Machine-learning estimates, not calculations

compound, method, remark, work of separation [J/m²]
NiAl(110) on BeAl2O4(101) (olivine structure), ML-r2SCAN+rVV10, this method failed a lab check: a work of adhesion's change between two substrates, 1.1